Approximate values from a learned model for materials that may not exist

Within ML-r²SCAN, Y3Al2Ag3Ge3Au8 (010) [#1] is found to have a surface energy of 0.97 J/m².
Within ML-r2SCAN+rVV10, the (111) surface of zirconium tin selenide (ZrSnSe3) [#14] is found to have a surface energy of 0.35 J/m².
intermetallic Li2PmTl (010) [#44] was studied in ML-r2SCAN+rVV10, where its surface energy equals 0.95 J/m².
Within ML-r2SCAN+rVV10, intermetallic LiMgGaBa (110) [#216] is found to have a surface energy of 0.56 J/m².